{"formula": "B3 BeTe(110) on top of cubic CaSe(100), coincidence cell 2", "xc": "ML-r2SCAN+rVV10", "remark": "this method failed a lab check", "work of separation [J/m²]": 0.22}